Estimates, from a fitted model

# ML-estimated bulk modulus B [GPa]; ML-estimated Debye temperature [K]; ML-estimated tensile modulus [GPa]; ML-estimated formation enthalpy [eV/at.]; ML-estimated volume per atom [Å³]
DyLiO3, 107, 430, 147, -2.7, 10.9
Na0.85Rb0.15AlSi3O8, 59, 520, 86, -3.1, 13.1
In0.03Al0.97F3, 36.3, 590, 120, -3.9, 11.1
Ba2YNi4O8, 124, 400, 155, -2.2, 12.7
Tb0.15Gd0.85Sb, 62, 230, 89, -1.2, 30
Nd0.25Y0.75H1.88, 78, 440, 134, -0.75, 12.4
Cr0.6Fe0.4BrO, 29.3, 240, 51, -1.6, 18.5
Ba4MnF10, 60, 290, 65, -3.9, 17.4
V2HgP2O13, 42.7, 340, 63, -2.0, 13.8
HoFeGe, 104, 300, 134, -0.62, 18.1
MgN2, 86, 570, 112, -0.31, 11.4
Ti3AlMoN, 187, 510, 267, -0.9, 13.8
CaNd2Al2O7, 171, 600, 257, -3.6, 11.4
Li2RhS3, 62, 350, 83, -1.0, 15.6
Ca2PdSe2Cl2, 36.9, 230, 44.8, -1.8, 25
NH4As4O6Cl, 25.0, 270, 35.0, -1.0, 13.1
Mn2GaS3(AsS4), 30.7, 260, 44.4, -0.61, 22
Y2Pd2O7, 199, 500, 236, -2.2, 11.7
cobalt diboride, 255, 800, 343, -0.19, 7.5
Cd2CuFeO3Se, 95, 270, 84, -1.1, 14.9
RhHS2, 82, 340, 98, -0.40, 14.8
CaBe2Bi2, 52, 240, 70, -0.25, 23
LaGa12Ru4, 113, 330, 164, -0.42, 16.9
Mn1.9Fe0.93Ni0.07O4, 158, 490, 142, -1.9, 10.8